Surrogate-model predictions

formula; method; ideal work of separation [J/m^2]
CaS(100) [Fm-3m]/Ba2PCl(10-14) [R-3m] junction; ML-estimated r2SCAN+rVV10; 0.52